Estimates from a network trained on simulations (not first-principles results)

At the ML-DFT-r2SCAN level, orthorhombic La5Ta4Nb5Ir6Pt6 (Pmc21, #26) shows a figure of merit ρ0λ of 26.7 ×10⁻¹⁶ Ω m².

According to ML-r2SCAN+U, orthorhombic Fe3(AlO3)2 (Pnnm, #58) has a mh* (∥ c) of 12.0 m0.

At the ML-DFT-r2SCAN level, Li2Er2B2TeO10 (P21/c) (at 300 K) shows a median heat-carrier MFP of 52 nm.

At the ML-r2SCAN+rVV10 level, amorphous Al43Se34Na23 oxynitride with 30% N (remark: a learned potential made the glass) shows an average cation coordination of 4.47.